Surrogate-model predictions

According to estimated r2SCAN+rVV10, Fd-3m PrPt2(111) on P-3m1 HfTe2(0001) has an ideal work of separation (W_sep) of 1.34 J m⁻².
According to estimated r2SCAN+rVV10, a CuGaSe2(101) [I-42d]/GeTe(110) [Fm-3m] stack has an ideal work of separation (W_sep) of 0.56 J m⁻².
At the estimated r2SCAN+rVV10 level, a LaAlO3(11-20) [R-3c]/Zn2V2O7(021) [C2/m] stack shows an ideal work of separation (W_sep) of 1.5 J m⁻².
According to estimated r2SCAN+rVV10, a Ni2Si(001) [Pnma]/Pt(111) [Fm-3m] stack has an ideal work of separation (W_sep) of 4.51 J m⁻².
According to estimated r2SCAN+rVV10, a ZnSiN2(010) [Pna2_1]/BAs(110) [F-43m] stack has an ideal work of separation (W_sep) of 1.94 J m⁻².
At the estimated r2SCAN+rVV10 level, a ZnGa2O4(100) [Fd-3m]/ZnIn2Se4(100) [I-4] stack shows an ideal work of separation (W_sep) of 0.93 J m⁻².
According to estimated r2SCAN+rVV10, Fm-3m Au(110) on Pna21 CdP2(100) (remark: this method failed a lab check: work of separation) has an ideal work of separation (W_sep) of 1.46 J m⁻².
According to estimated r2SCAN+rVV10, F-43m InP(110) on P-4m2 AlInAs2(112) [zincblende (110)] has an ideal work of separation (W_sep) of 1.68 J m⁻².
At the estimated r2SCAN+rVV10 level, a PtS(110) [P4_2/mmc]/Ca3PN(100) [Pm-3m] stack shows an ideal work of separation (W_sep) of 1.83 J m⁻².
According to estimated r2SCAN+rVV10, a NdMg2(110) [Fd-3m]/AlInAs2(100) [P-4m2] [zincblende (110)] stack (remark: this method failed a lab check: work of separation) has an ideal work of separation (W_sep) of 1.89 J m⁻².
According to estimated r2SCAN+rVV10, a W(100) [Im-3m]/SiC(100) [F-43m] stack (remark: this method failed a lab check: work of separation) has an ideal work of separation (W_sep) of 6.16 J m⁻².
At the estimated r2SCAN+rVV10 level, the interface between Cr(110) and Mo2N(100) (remark: this method has passed no lab check, and failed one on pairs that react) shows a separation work of 3.94 J m⁻².
At the estimated r2SCAN+rVV10 level, an YPtSb(110) [F-43m]/ZnF2(110) [P4_2/mnm] stack shows an ideal work of separation (W_sep) of 1.32 J m⁻².
According to estimated r2SCAN+rVV10, a Mg(10-10) [P6_3/mmc]/Ca2Sn(001) [Pnma] stack (remark: this method failed a lab check: work of separation) has an ideal work of separation (W_sep) of 1.05 J m⁻².
According to estimated r2SCAN+rVV10, Pm-3m CoAl(110) on Fm-3m ThN(100) has an ideal work of separation (W_sep) of 2.44 J m⁻².
At the estimated r2SCAN+rVV10 level, an YZn(100) [Pm-3m]/Cr3C2(001) [Pnma] stack shows an ideal work of separation (W_sep) of 3.33 J m⁻².